rhombohedral NdRhO<sub>3</sub> (R3c, No. 161) | ML-HSE06 hybrid DFT | E<sub>form</sub>: -2.19 eV per atom
monoclinic Ta<sub>2</sub>Ga<sub>3</sub>Ni<sub>2</sub>MoRh<sub>4</sub> (Pm, No. 6) | ML-r2SCAN meta-GGA | E<sub>form</sub>: -0.50 eV per atom